# Neural-network predictions for real and hypothetical materials (not simulated directly)

ML-r²SCAN gives Ca3Ag4Au4 [Immm] a formation energy of -0.47 eV/atom.
an ML model of a dielectric-dependent hybrid + spin-orbit coupling gives Sr0.5Pb0.5HfO3/LaScO3 on BiGaO3(001) (remark: this method failed a lab check) a hole barrier from the first layer into the second of 0.81 eV.
ML-PBEsol + spin-orbit coupling gives WScN [P4/nmm] a resistivity at 300 K of 18.6 μΩ cm.
ML-r2SCAN+rVV10 predicts that amorphous aluminum silicon hafnium oxynitride (Al0.53Si0.33Hf0.14O1.349N0.257) (remark: a learned potential made the glass) has a formation energy of -2.84 eV/atom.